Estimated by a model fitted to DFT

Crystal	Functional	Ideal work of separation [J/m2]
Fm-3m Rh2P(110) on Fd-3m TiW(110) [bcc (110)]	ML-estimated r2SCAN+rVV10	4.56
L12 Ni3Si(110) on a CsCl-type PrHg(100) substrate	ML-estimated r2SCAN+rVV10	3.75